Estimated by a model fitted to DFT

ML-estimated HSE06 run on Hf0.5Zr0.5O2 in hafnia's polar orthorhombic form, with Hf and Zr in alternate (001) planes, complex of substitutional lanthanum on the zirconium sublattice and a nitrogen atom at an interstitial site finished: binding energy with pair and constituents neutral = 2.33 eV
ML-estimated HSE06 run on monoclinic HfO2 (P21/c), Na on Hf's site next to Nb on Hf's site finished: pair binding energy at total charge -3 = 0.22 eV
surrogate HSE06 run on alpha-Al2O3 (R-3c), Cl on O's site next to interstitial O finished: binding energy (positive if they attract) (Cl_O(+1) + O_i(0) → Cl_O–O_i(+1)) = 0.4 eV
ML-estimated HSE06 run on alpha-GaN, Ga monovacancy in the first coordination shell of the V_Ga defect finished: binding energy (positive if they attract) (v_Ga(+1) + v_Ga(+1) → v_Ga–v_Ga(+2)) = 0.63 eV
ML-estimated HSE06 run on diamond-cubic Ge (Fd-3m), single Zn atom replacing Ge with the O interstitial as its nearest neighbour finished: binding energy associated with Zn_Ge(-2) + O_i(0) + 2 h⁺ → Zn_Ge–O_i(0) = 0.21 eV
ML-predicted HSE06 run on bixbyite In2O3 (Ia-3), nearest-neighbour pair of the Y-on-In substitution and one Ca atom in place of a host In atom finished: binding energy when E_F lies at the conduction band's bottom = 0.01 eV
ML-estimated HSE06 run on zinc-blende SiGe, substitutional Ga on the Ge sublattice beside substitutional As on the Si sublattice, an ordered alloy finished: complex binding energy for total charge 0 = 0.62 eV
ML-HSE06 run on wurtzite ZnO, nearest-neighbor pair of a C atom at an interstitial site and a C atom at an interstitial site finished: neutral complex dissociation energy = 2.05 eV
ML-HSE06 run on monoclinic ZrO2, Mg_Zr-N_i pair finished: E_B (neutral) = 3.7 eV
ML-estimated HSE06 run on diamond cubic Si (Fd-3m), complex of sulfur at a silicon site and a F_i interstitial finished: E_B (neutral) = 1.86 eV
ML-HSE06 run on wurtzite AlN, As_N-Fe_Al complex finished: fixed-charge binding energy for As_N(+2) + Fe_Al(0) → As_N–Fe_Al(+2) = 1.22 eV
surrogate HSE06 run on bulk 2H-MoS2, Se occupying one S site directly beside Ca substituting for Mo finished: binding energy (positive if they attract) (between neutral defects) = 0.24 eV
ML-predicted HSE06 run on monoclinic Ga2O3, nearest-neighbor pair of a Li interstitial and an extra, interstitial Li atom finished: neutral binding energy = -0.19 eV
ML-HSE06 run on cubic Y2O3 (Ia-3), Fe atom at an interstitial site beside a Be interstitial finished: binding energy with pair and constituents neutral = 0.37 eV
surrogate HSE06 run on cubic GaAs, 1NN complex of one Hf atom in place of a host Ga atom with a single B atom replacing Ga finished: fixed-charge binding energy (q = +1) = 0.03 eV
surrogate HSE06 run on periclase (MgO), nearest-neighbor pair of substitutional Zr on the Mg sublattice and Zr on the Mg site finished: binding energy of the neutral pair = 0.89 eV
ML-estimated HSE06 run on InGaZnO4 (P2/m), Re replacing an In atom paired with Si in place of one In atom, an ordered alloy finished: energy lowering upon pairing, Re_In(+4) + Si_In(+1) → Re_In–Si_In(+5) = -0.68 eV
estimated HSE06 run on tetragonal SrTiO3, Al on Ti's site next to Hf on Sr's site finished: binding energy (attraction positive) for Al_Ti(-1) + Hf_Sr(+1) → Al_Ti–Hf_Sr(0) = 0.03 eV
estimated HSE06 run on 4H-SiC, B substituting for C paired with the I-on-C substitution at nearest-neighbour distance finished: binding energy associated with B_C(-1) + I_C(0) → B_C–I_C(-1) = 0.47 eV
estimated HSE06 run on zinc-blende ZnS, complex of Zr in place of one Zn atom and a vacant S site finished: binding energy for E_F pinned at the conduction band's bottom = 1.46 eV
ML-predicted HSE06 run on diamond (C), 1NN complex of substitutional Al on the C site with interstitial Na finished: fixed-charge binding energy (q = 0) = 1.3 eV
estimated HSE06 run on beta-Si3N4 (P63/m), Hf on Si's site next to Sc on Si's site finished: complex binding energy, Hf_Si(0) + Sc_Si(0) → Hf_Si–Sc_Si(0) = 0.16 eV
ML-estimated HSE06 run on alpha-quartz GeO2 (P3121), Ca_Ge substitutional defect directly beside Si on the Ge sublattice finished: binding energy (positive if they attract) (Ca_Ge(-1) + Si_Ge(0) → Ca_Ge–Si_Ge(-1)) = 0.44 eV
estimated HSE06 run on alpha-quartz SiO2 (P3221), Cu interstitial beside Na in place of one Si atom finished: binding energy for E_F pinned at the conduction band's bottom = -0.44 eV
surrogate HSE06 run on sphalerite-type CdTe, Ta on Cd's site next to interstitial Mn finished: energy gain upon Ta_Cd(+1) + Mn_i(0) → Ta_Cd–Mn_i(+1) = 0.24 eV
ML-predicted HSE06 run on 2H-WSe2, complex of Zn occupying one W site and the Cl_Se substitutional defect at nearest-neighbour separation finished: binding energy (positive if they attract) (Cl_Se(+1) + Zn_W(-3) → Cl_Se–Zn_W(-2)) = 1.97 eV
surrogate HSE06 run on zinc-blende InP (F-43m), Ge on In's site next to O on P's site finished: association energy for Ge_In(+1) + O_P(+1) → Ge_In–O_P(+2) = -0.14 eV
ML-predicted HSE06 run on hexagonal La2O3 (P-3m1), Sr substituting for La and Lu substituting for La on neighbouring sites finished: charge-neutral pair binding energy = 0.26 eV
estimated HSE06 run on bixbyite Sc2O3, Na-on-Sc substitution as a nearest neighbour of Sn at a site normally held by Sc finished: binding energy with pair and constituents neutral = 4.22 eV
ML-estimated HSE06 run on tetragonal SnO, substitutional Cl on the O site adjacent to C occupying one Sn site finished: Fermi-level-dependent binding energy at the conduction band's bottom = 0.79 eV
surrogate HSE06 run on CuAu-I ordered InGaAs2, one Zn atom in place of a host Ga atom directly beside the Ti-on-In substitution, an ordered alloy finished: binding energy (positive if they attract) (Fermi level at the conduction band's bottom) = 0.29 eV